Machine-learning estimates:

We ran ML-r2SCAN meta-GGA on V_Ge× in Ge₆ON (space group R32) (Ge-rich) and found that its change in net magnetic moment is -0.01 μ_B.
We ran ML-r2SCAN meta-GGA on a neutral O vacancy in CsBe2(BO3)F2 (space group R-3c) (O-rich) and found that its change in net magnetic moment is -0.01 μ_B.
We ran ML-r2SCAN meta-GGA on V_Ru× in YRuZnAl (space group F4̄3m) (Ru-rich) and found that its change in net magnetic moment is 0.00 μ_B.
When V_Pt× in Fe₂PtB₂ (space group Cmmm) (Pt-rich) is calculated with ML-r2SCAN meta-GGA, the change in net magnetic moment is 0.16 μ_B.